Estimates, from a fitted model

For each compound: ML-estimated static relative permittivity; ML-estimated bandgap [eV]; ML-estimated shear modulus [GPa]
AgAl2Br5O | 5.1, 4.43, 6.2
YbRbSb4O12 | 11.2, 3.42, 57
AgAlI4O12 | 10.8, 3.21, 20.5
ytterbium trihydride | 13.6, 1.81, 34.9
BaV0.78W0.22O3 | 29.8, 0.90, 68
CoGe2Pb2O7 | 18.8, 2.81, 34.8
Sn1.2Ge0.8O4 (space group P42/mnm) | 13.4, 3.91, 113
Ho2Mo2S7 | 17.3, 1.04, 44.3
ZnVKO4 | 7.7, 3.43, 18.1
AlTiNbO6 | 25.6, 3.45, 103
PMnO3 | 8.5, 5.46, 41.7
GaZnLaO4 | 16.4, 4.18, 54
LaNbNiO5 | 26.3, 2.90, 66
Sr2TiSi0.75Ge1.25O8 | 19.4, 4.15, 39.0
Sn0.99Co0.01F4 (space group I4/mmm) | 8.1, 5.50, 34.4
Ca4TbFe3O10 (space group Cm) | 19.4, 2.16, 57
Rb0.9Cs0.1Cl | 5.0, 8.17, 7.5
NdBr0.04Cl0.96O | 12.5, 4.73, 42.4
CS3Zn | 9.7, 3.55, 14.9
Sr2LaNbO6 | 32.7, 3.99, 57
K5TlO4 | 9.2, 2.22, 15.4
Nd5MnYO10 (space group P21/c) | 19.9, 3.41, 62
WPbS4 | 29.2, 1.85, 15.0
PbCs3F5 | 10.8, 5.57, 8.9
Cu3Ti4MgS12 | 28.6, 0.44, 33.7
Mn4C2O9 | 10.6, 3.51, 39.9
Be0.13Mg0.87O | 10.0, 7.67, 124
IN | 6.3, 2.05, 6.3
LiAlC | 13.8, 2.08, 121
GaInLa2O6 | 22.4, 4.22, 67
Mn0.06Fe0.94Al2O4 | 10.0, 3.26, 86
Sr0.08Cd0.92H0.24O2 | 13.2, 2.97, 27.7